Fm-3m Xe(100) on R-3c Ga2O3(0001), fit 2
functional: ML-r²SCAN+rVV10
remark: this method failed a lab check
interfacial work of separation: 0.20 J/m²

Li2Co12Ni7 (P2/m)
functional: ML-r²SCAN
ΔHf: 0.04 eV/atom

Y3Au (001) (Pnma, no. 62)
functional: ML-r²SCAN
E_vac − EF: 3.08 eV

CaHgMo2O8 (P-1, no. 2)
functional: ML-r²SCAN+rVV10
remark: without LO-TO splitting
maximum zone-center phonon frequency (no LO-TO splitting): 933 cm-1